Predictions of a model fitted to DFT for possibly hypothetical materials.

crystal & space group & method & predicted bandgap [eV] \\
\hline
Cu1 Mn1 Se1 Te1 & R3m & ML-HSE06 hybrid DFT & 0.0 \\
K3Si3N5 & P21 & ML-HSE06 hybrid DFT & 4.0 \\
B2 In3 Ir12 Nb1 & P6$_3$/mmc & ML-HSE06 hybrid DFT & 0.0 \\
Sb8Se3O9 & P-1 & ML-G0W0 with spin-orbit coupling & 2.3 \\
Fe5 Li8 O12 & C2/c & ML-HSE06 hybrid DFT & 2.0 \\
GaPO$_4$ (gallium phosphate) & P-1 & ML-HSE06 hybrid DFT & 6.3 \\
Cr1 Cu1 Ge1 S4 & Imma & ML-HSE06 hybrid DFT & 0.8 \\
MgRhSbO6 & P-31c & ML-HSE06 hybrid DFT & 0.6 \\
C$_{14}$H$_{26}$N$_4$O$_8$S & P1 & ML-GW (G₀W₀@r²SCAN) & 7.3 \\
Li1 Na1 Sc2 Te4 & R3m & ML-HSE06 hybrid DFT & 1.2 \\
C$_{20}$H$_{10}$F$_{10}$ & P-1 & ML-DD-RSH-CAM with spin-orbit coupling & 7.0 \\
Ca4Mg5Cd6Te5Se10 & C2/c & ML-HSE06 hybrid DFT & 2.2 \\